Surrogate-model predictions

Zr2Si (101) (I4/mcm)/Re (10-11) (P63/mmc) by ML-r2SCAN+rVV10 -> work of separation W_sep 5.18 J/m^2
Pmn21 Ag3AsS4(110) on I4/mcm BaTe2(112) by ML-r2SCAN+rVV10 -> work of separation W_sep 0.58 J/m^2
Rh2P (110) (Fm-3m)/K2SnCl6 (110) (Fm-3m) by ML-r2SCAN+rVV10 (remark: this method failed a lab check: work of separation) -> work of separation W_sep 0.67 J/m^2
ThGe (100) (Fm-3m)/Mg (10-10) (P63/mmc) by ML-r2SCAN+rVV10 -> work of separation W_sep 1.45 J/m^2
Nb2B3 (010) (Cmcm)/AgInS2 (110) (I-42d) by ML-r2SCAN+rVV10 (remark: this method failed a lab check: work of separation) -> work of separation W_sep 2.47 J/m^2
V3Sn (110) (Pm-3n)/Zr3GeO8 (001) (I-42m) by ML-r2SCAN+rVV10 (remark: this method failed a lab check: work of separation) -> work of separation W_sep 2.88 J/m^2
Pm-3m YZn(111) on Fm-3m SrO(100) by ML-r2SCAN+rVV10 (remark: this method failed a lab check: work of separation) -> work of separation W_sep 1.1 J/m^2
Pnma HfSi(001) on P-3m1 NiTe2(0001) by ML-r2SCAN+rVV10 -> work of separation W_sep 1.55 J/m^2
LiGaO2 (100)–Pt (111) interface by ML-r2SCAN+rVV10 (remark: this method failed a lab check: a work of adhesion's change between two substrates) -> work of separation W_sep 2 J/m^2
Cs (100) (Im-3m)/MnPd (001) (P4/mmm) by ML-r2SCAN+rVV10 -> work of separation W_sep 1.14 J/m^2
In (101) (I4/mmm)/Ba3Nb2O8 (01-12) (R-3m) by ML-r2SCAN+rVV10 (remark: this method failed a lab check: work of separation) -> work of separation W_sep 0.5 J/m^2
Ce(111) on Mo-ended SrMoO3(001) (cubic perovskite structure) by ML-r2SCAN+rVV10 (remark: this method has passed no lab check, and failed one on pairs that react) -> work of separation W_sep 2.9 J/m^2
Cmcm V2B3(010) on Cmcm CaTi2O4(001) by ML-r2SCAN+rVV10 -> work of separation W_sep 3.06 J/m^2
Ni (100) (Fm-3m)/LaCuOS (001) (P4/nmm) by ML-r2SCAN+rVV10 (remark: this method failed a lab check: work of separation) -> work of separation W_sep 2.51 J/m^2
InTe (100) (Fm-3m)/Ir (100) (Fm-3m) by ML-r2SCAN+rVV10 -> work of separation W_sep 2.39 J/m^2
SrMg2As2 (10-11) (P-3m1)/Hf2N2S (01-11) (P-3m1) by ML-r2SCAN+rVV10 -> work of separation W_sep 0.79 J/m^2
Mo3Si (100) (Pm-3n)/CdBr2 (0001) (P63mc) [4H polytype] by ML-r2SCAN+rVV10 (remark: this method failed a lab check: work of separation) -> work of separation W_sep 0.58 J/m^2
Cu (111) (Fm-3m)/SrPd5 (0001) (P6/mmm) by ML-r2SCAN+rVV10 -> work of separation W_sep 3.39 J/m^2
Im-3m Li(110) on Pnma IrGe(001) by ML-r2SCAN+rVV10 -> work of separation W_sep 2.65 J/m^2
Nb (100) (Im-3m)/NiSb2 (101) (Pnnm) by ML-r2SCAN+rVV10 -> work of separation W_sep 2.89 J/m^2
BN (100) (F-43m)/HfZrO4 (001) (P-1) [baddeleyite (001)] by ML-r2SCAN+rVV10 -> work of separation W_sep 4.05 J/m^2
NiSb2 (010) (Pnnm)/ZrPtGe (101) (Pnma) by ML-r2SCAN+rVV10 -> work of separation W_sep 2.44 J/m^2
SbI3 (10-11) (R-3)/InBO3 (10-14) (R-3c) by ML-r2SCAN+rVV10 -> work of separation W_sep 0.47 J/m^2
ZrSi2 (001)–Pb (001) interface by ML-r2SCAN+rVV10 (remark: this method has passed no lab check, and failed one on pairs that react) -> work of separation W_sep 1.17 J/m^2
R-3c Ni3C(11-23) on I41/amd YSi2(103) by ML-r2SCAN+rVV10 -> work of separation W_sep 3.41 J/m^2
I4/mcm CoSn2(100) on Pnma Cr3C2(101) by ML-r2SCAN+rVV10 -> work of separation W_sep 2.53 J/m^2
Cu3Au(111) on Zr-ended SrZrO3(010) (orthorhombic perovskite structure) by ML-r2SCAN+rVV10 (remark: this method failed a lab check: a work of adhesion's change between two substrates) -> work of separation W_sep 1.13 J/m^2
W2C (101)–Cu (001) interface by ML-r2SCAN+rVV10 (remark: this method has passed no lab check, and failed one on pairs that react) -> work of separation W_sep 3.43 J/m^2
P63/m Nb3S4(10-10) on Pm-3m HoHg(100) by ML-r2SCAN+rVV10 -> work of separation W_sep 2.51 J/m^2
R-3 Mo3Te4(10-11) on Fd-3m LaNi2(100) by ML-r2SCAN+rVV10 -> work of separation W_sep 2.26 J/m^2
TaSb2 (001) (C2/m)/HgCdO2 (11-1) (C2/m) by ML-r2SCAN+rVV10 (remark: this method failed a lab check: work of separation) -> work of separation W_sep 2.77 J/m^2
P42/mnm ZnF2(100) on Fm-3m PbSe(100) by ML-r2SCAN+rVV10 -> work of separation W_sep 0.36 J/m^2